{"formula": "Zr2Ni(110) [I4/mcm] contact to Cu2ZnSnS4(100) [I-4]", "xc": "ML-r²SCAN+rVV10 with HSE06 band edges", "remark": "this method failed a lab check", "electron barrier [eV]": 0.32}